Formula & Functional & Remark & Ideal work of separation [J m-2] \\
\hline
Nb-ended Nb$_{2}$AlC(0001)–Nb(110) interface & ML-r2SCAN+rVV10 & this method failed a lab check & 4.95 \\
Rh(001) on Pt2Si(112) (ThH2 structure) & ML-r2SCAN+rVV10 & this method failed a lab check & 4.08 \\
CoAl(110) on Sc-ended ScB2(11−21) (aluminium diboride structure) & ML-r2SCAN+rVV10 & this method failed a lab check & 2.50 \\
Ti-ended Ti$_{2}$AlN(0001)–Pt(001) interface & ML-r2SCAN+rVV10 & this method failed a lab check & 6.51 \\